Learned estimates of DFT results for known or invented materials (not simulated directly).

ML-DFT-r2SCAN run on SrSiWO6 (space group C2) (remark: without LO-TO splitting) finished: highest-frequency Γ mode without LO–TO splitting = 947 cm⁻¹
ML-DFT-r2SCAN run on YGe3 (space group I4/mmm) (remark: without LO-TO splitting) finished: highest-frequency Γ mode without LO–TO splitting = 217 cm⁻¹